Within ML-r²SCAN with HSE06's shift, non-crystalline Ge0.07Sb0.37Te0.51Se0.05 (remark: a learned potential made the glass; this method failed a lab check) is found to have a predicted Tauc gap of 0.66 eV. Within ML-r²SCAN with HSE06's shift, a-Hf21.1Lu8.6La6.1O64.2 (remark: a learned potential made the glass; this method failed a lab check) is found to have a predicted Tauc gap of 5.48 eV. amorphous Ti42Ge33Lu16Si9 oxide was studied in ML-r²SCAN with HSE06's shift (remark: a learned potential made the glass; this method failed a lab check), where its predicted Tauc gap equals 4.41 eV. Within ML-r²SCAN with HSE06's shift, non-crystalline Al0.46Pb0.25Ta0.17Ge0.12O1.605 (remark: a learned potential made the glass; this method failed a lab check) is found to have a predicted Tauc gap of 4.31 eV. amorphous Al57Hf36Si7 oxynitride with 50% N was studied in ML-r²SCAN with HSE06's shift (remark: a learned potential made the glass; this method failed a lab check), where its predicted Tauc gap equals 3.89 eV. Within ML-r²SCAN with HSE06's shift, amorphous Al53Y47 oxide (remark: a learned potential made the glass; this method failed a lab check) is found to have a predicted Tauc gap of 5.68 eV. Within ML-r²SCAN with HSE06's shift, non-crystalline B0.09Te0.29Se0.62 (remark: a learned potential made the glass; this method failed a lab check) is found to have a predicted Tauc gap of 0.98 eV. non-crystalline Nb0.69La0.23Si0.08O2.23 was studied in ML-r²SCAN with HSE06's shift (remark: a learned potential made the glass; this method failed a lab check), where its predicted Tauc gap equals 4.37 eV. Within ML-r²SCAN with HSE06's shift, non-crystalline Al0.66La0.16Te0.1Ti0.08O1.59 (remark: a learned potential made the glass; this method failed a lab check) is found to have a predicted Tauc gap of 4.38 eV. Within ML-r²SCAN with HSE06's shift, amorphous Ge50Si26Nb24 oxide (remark: a learned potential made the glass; this method failed a lab check) is found to have a predicted Tauc gap of 4.93 eV. Within ML-r²SCAN with HSE06's shift, non-crystalline Zr0.66Ta0.3Si0.04O2.15 (remark: a learned potential made the glass; this method failed a lab check) is found to have a predicted Tauc gap of 4.89 eV. Within ML-r²SCAN with HSE06's shift, non-crystalline Al0.4Hf0.37Y0.23O1.685 (remark: a learned potential made the glass; this method failed a lab check) is found to have a predicted Tauc gap of 5.73 eV. non-crystalline Si0.35Nb0.35Ge0.3O2.175 was studied in ML-r²SCAN with HSE06's shift (remark: a learned potential made the glass; this method failed a lab check), where its predicted Tauc gap equals 4.75 eV. non-crystalline Sc0.93P0.07O1.57 was studied in ML-r²SCAN with HSE06's shift (remark: a learned potential made the glass; this method failed a lab check), where its predicted Tauc gap equals 5.41 eV. Within ML-r²SCAN with HSE06's shift, non-crystalline Hf0.12As0.25S0.63 (remark: a learned potential made the glass; this method failed a lab check) is found to have a predicted Tauc gap of 2.11 eV. Within ML-r²SCAN with HSE06's shift, non-crystalline Ge0.3Si0.56P0.14 (remark: a learned potential made the glass; this method failed a lab check) is found to have a predicted Tauc gap of 1.09 eV. Within ML-r²SCAN with HSE06's shift, amorphous Fe52Al34Ba14 oxide (remark: a learned potential made the glass; this method failed a lab check) is found to have a predicted Tauc gap of 4.28 eV. Within ML-r²SCAN with HSE06's shift, amorphous Si32As27Sb41 (remark: a learned potential made the glass; this method failed a lab check) is found to have a predicted Tauc gap of 0.51 eV. non-crystalline Ta0.8Al0.15Ti0.05O2.325 was studied in ML-r²SCAN with HSE06's shift (remark: a learned potential made the glass; this method failed a lab check), where its predicted Tauc gap equals 4.64 eV. Within ML-r²SCAN with HSE06's shift, amorphous Zr78Si11Mg11 oxide (remark: a learned potential made the glass; this method failed a lab check) is found to have a predicted Tauc gap of 5.22 eV. non-crystalline Bi0.59Al0.41O1.5 was studied in ML-r²SCAN with HSE06's shift (remark: a learned potential made the glass; this method failed a lab check), where its predicted Tauc gap equals 3.43 eV. Within ML-r²SCAN with HSE06's shift, non-crystalline Si0.7B0.21Zr0.09O1.895 (remark: a learned potential made the glass; this method failed a lab check) is found to have a predicted Tauc gap of 6.33 eV. Within ML-r²SCAN with HSE06's shift, amorphous Sb9Nb54Se37 (remark: a learned potential made the glass; this method failed a lab check) is found to have a predicted Tauc gap of 2.19 eV. Within ML-r²SCAN with HSE06's shift, non-crystalline Ba0.66Zr0.18Hf0.16O1.34 (remark: a learned potential made the glass; this method failed a lab check) is found to have a predicted Tauc gap of 4.61 eV. amorphous Te59La30Ti11 oxide was studied in ML-r²SCAN with HSE06's shift (remark: a learned potential made the glass; this method failed a lab check), where its predicted Tauc gap equals 3.76 eV. Within ML-r²SCAN with HSE06's shift, amorphous Ge61As11Se21S7 (remark: a learned potential made the glass; this method failed a lab check) is found to have a predicted Tauc gap of 0.51 eV. non-crystalline AlSiOxNy (Al:Si = 80:20, O:N = 72:28) was studied in ML-r²SCAN with HSE06's shift (remark: a learned potential made the glass; this method failed a lab check), where its predicted Tauc gap equals 4.98 eV. Within ML-r²SCAN with HSE06's shift, non-crystalline Al0.6Ti0.36K0.04O1.64 (remark: a learned potential made the glass; this method failed a lab check) is found to have a predicted Tauc gap of 4.30 eV. Within ML-r²SCAN with HSE06's shift, non-crystalline Ge0.35Si0.19Se0.46 (remark: a learned potential made the glass; this method failed a lab check) is found to have a predicted Tauc gap of 1.04 eV. amorphous C64Si29P7 oxide was studied in ML-r²SCAN with HSE06's shift (remark: a learned potential made the glass; this method failed a lab check), where its predicted Tauc gap equals 6.87 eV. Within ML-r²SCAN with HSE06's shift, non-crystalline Hf0.49Sb0.16Te0.35 (remark: a learned potential made the glass; this method failed a lab check) is found to have a predicted Tauc gap of 1.93 eV. Within ML-r²SCAN with HSE06's shift, non-crystalline Ge0.14Sb0.35S0.51 (remark: a learned potential made the glass; this method failed a lab check) is found to have a predicted Tauc gap of 1.11 eV.